Estimated by a model fitted to DFT

Q: What does surrogate r2SCAN+rVV10 give for Cu3Al(021) on top of NbAs(101)?
A: The interfacial work of separation is 2.37 J/m^2.

Task: estimate the surrogate r2SCAN+rVV10 result for DyCl3(021) on top of LaYO3(110).
Answer: interfacial work of separation 0.79 J/m^2

Q: What does surrogate r2SCAN+rVV10 give for ZrTe2(0001) on top of Ti3InN(100)?
A: The interfacial work of separation is 1.17 J/m^2.

Task: estimate the surrogate r2SCAN+rVV10 result for the B-terminated NbB2(0001)/Ti(0001) interface (remark: this method has passed no lab check, and failed one on pairs that react).
Answer: interfacial work of separation 7.16 J/m^2

Task: estimate the surrogate r2SCAN+rVV10 result for SrF2(111) on top of Dy2O2Te(102).
Answer: interfacial work of separation 0.74 J/m^2

Q: What does surrogate r2SCAN+rVV10 give for hexagonal Co(10-10) on top of TiSi2(010) [Fddd]?
A: The interfacial work of separation is 4.19 J/m^2.

Task: estimate the surrogate r2SCAN+rVV10 result for the BaO-terminated BaTiO3(001)/Zr(0001) interface (remark: this method failed a lab check: a work of adhesion's change between two substrates).
Answer: interfacial work of separation 1.45 J/m^2

Q: What does surrogate r2SCAN+rVV10 give for ZrOS(110) on top of ZnCr2O4(110)?
A: The interfacial work of separation is 2 J/m^2.

Q: What does surrogate r2SCAN+rVV10 give for tetragonal BaTiO3(100) on top of KBr(100)?
A: The interfacial work of separation is 0.46 J/m^2.

Q: What does surrogate r2SCAN+rVV10 give for TaN(10-10) [P-6m2] on top of Mo2GaC(10-12)?
A: The interfacial work of separation is 2.56 J/m^2.

Q: What does surrogate r2SCAN+rVV10 give for Ta2O5(100) on top of Rb2Se(111)?
A: The interfacial work of separation is 0.33 J/m^2.

Q: What does surrogate r2SCAN+rVV10 give for YB6(111) on top of LaB6(111)?
A: The interfacial work of separation is 3.38 J/m^2.

Q: What does surrogate r2SCAN+rVV10 give for Pt(001) on Si-ended Mo3Si(110) (A15 structure) (remark: this method has passed no lab check, and failed one on pairs that react)?
A: The interfacial work of separation is 4.73 J/m^2.

Q: What does surrogate r2SCAN+rVV10 give for In(110) on top of SiO2(001) [P43212] (remark: this method failed a lab check: work of separation)?
A: The interfacial work of separation is 1.66 J/m^2.

Q: What does surrogate r2SCAN+rVV10 give for Ru(10-11) on top of CoB(001)?
A: The interfacial work of separation is 5.12 J/m^2.

Q: What does surrogate r2SCAN+rVV10 give for RuB2(001) on top of AlInAs2(112) [zincblende (110)] (remark: this method failed a lab check: work of separation)?
A: The interfacial work of separation is 1.9 J/m^2.

Task: estimate the surrogate r2SCAN+rVV10 result for Sr3Sn2O7(100) on top of AlInP2(001) [zincblende (100)].
Answer: interfacial work of separation 1.04 J/m^2

Q: What does surrogate r2SCAN+rVV10 give for YPt3(100) on top of K3P(0001) (remark: this method failed a lab check: work of separation)?
A: The interfacial work of separation is 1.05 J/m^2.

Q: What does surrogate r2SCAN+rVV10 give for TaNi2(112) on top of HgCdTe2(001) [zincblende (100)] (remark: this method failed a lab check: work of separation)?
A: The interfacial work of separation is 1.93 J/m^2.

Q: What does surrogate r2SCAN+rVV10 give for NiSb(10-10) on top of ThTe(100)?
A: The interfacial work of separation is 3.05 J/m^2.

Task: estimate the surrogate r2SCAN+rVV10 result for TbMg(110) on top of BaAg5(11-21).
Answer: interfacial work of separation 1.76 J/m^2

Q: What does surrogate r2SCAN+rVV10 give for ScAl3(111) on top of Ir(111)?
A: The interfacial work of separation is 4.78 J/m^2.

Task: estimate the surrogate r2SCAN+rVV10 result for Fd-3m YPt2(111) on Pm-3m TmIn3(100).
Answer: interfacial work of separation 3 J/m^2

Task: estimate the surrogate r2SCAN+rVV10 result for P63/mmc Co(10-11) on C2/m ZnV2O6(001) (remark: this method failed a lab check: work of separation).
Answer: interfacial work of separation 1.68 J/m^2